Predictions of a model fitted to DFT

formula & space group & theory & remark & predicted band gap [eV] \\
\hline
TaCr$_{7}$CoMo$_{7}$S$_{16}$ & No. 65 & ML-HSE06 hybrid DFT & - & 0.26 \\
YSiSe & No. 139 & ML-HSE06 hybrid DFT & - & 0.00 \\
Ca$_{3}$CdSi$_{2}$ & No. 14 & ML-HSE06 hybrid DFT & - & 0.34 \\
C$_{4}$H$_{14}$Br$_{2}$Ru$_{2}$ & No. 14 & ML-HSE06 hybrid DFT & - & 3.73 \\
C$_{8}$H$_{6}$BrN$_{3}$O$_{2}$S$_{4}$ & No. 2 & ML-HSE06 hybrid DFT & - & 2.14 \\
Cr$_{4}$PbSi & No. 123 & ML-HSE06 hybrid DFT & - & 0.00 \\
Na$_{4}$Ce$_{2}$SnS$_{7}$ & No. 4 & ML-HSE06 hybrid DFT & - & 2.14 \\
Ac2RuSeNF7 & I-4m2 & ML-HSE06 hybrid DFT & - & 2.24 \\
K2SrGeO4 & Pmn21 & ML-HSE06 hybrid DFT & - & 4.76 \\
RbNaZrSe$_{3}$ & No. 15 & ML-HSE06 hybrid DFT & - & 2.33 \\
CsSbSe$_{2}$ & No. 2 & ML-HSE06 hybrid DFT & - & 2.25 \\
H$_{16}$C$_{4}$I$_{2}$NCl & No. 159 & ML-HSE06 hybrid DFT & - & 4.38 \\
ZnInGaSe$_{4}$ & No. 82 & ML-GW (G0W0 from r²SCAN) & - & 2.51 \\
RbSrTbWO$_{6}$ & No. 216 & ML-HSE06 hybrid DFT & 4f levels left out & 3.93 \\
Mn$_{6}$Sb$_{6}$Se$_{7}$S$_{11}$ & No. 144 & ML-HSEsol & - & 1.31 \\
Ba$_{5}$Sr$_{6}$Sc$_{6}$SnO$_{21}$ & No. 139 & ML-HSE06 hybrid DFT & - & 3.11 \\
SrCaP4O12 & P21/c & ML-HSE06 hybrid DFT & - & 7.64 \\
RbNbS$_{2}$ & No. 194 & ML-HSE06 hybrid DFT & - & 1.11 \\
Cd$_{2}$AsCl & No. 122 & ML-HSE06+D3 & - & 1.46 \\
C$_{4}$H$_{9}$N$_{3}$O$_{6}$ & No. 1 & ML-HSE06 hybrid DFT & - & 5.30 \\
C$_{9}$H$_{21}$CuIN$_{3}$ & No. 2 & ML-HSE06 hybrid DFT & - & 4.41 \\
FeNi$_{10}$GeAs$_{3}$ & No. 143 & ML-HSE06 hybrid DFT & - & 0.00 \\
InAlSnF$_{6}$ & No. 8 & ML-HSE06 hybrid DFT & - & 4.18 \\
La$_{2}$Tl$_{3}$Fe$_{2}$As$_{3}$Pt$_{9}$ & No. 99 & ML-HSE06 hybrid DFT & - & 0.00 \\